Approximate values from a learned model for materials that may not exist.

[ML-r2SCAN] amorphous Co73Ca16Ir11 (remark: a learned potential made the glass; the modulus is about 15% above a fully relaxed glass's): Young's modulus = 92 GPa
[ML-r²SCAN+rVV10] monolayer MoSSe (S side down) on Td-WTe2: unrelaxed interfacial cleavage energy = 0.3 J m-2
[ML-HSE06] monoclinic F2S2Zn3 in C2/m: ion-clamped dielectric constant = 4.0
[ML-r²SCAN+rVV10] monoclinic As2CaK2O7 in P2_1/c, (112) facet, from the bulk band edges: ionization potential = 6.8 eV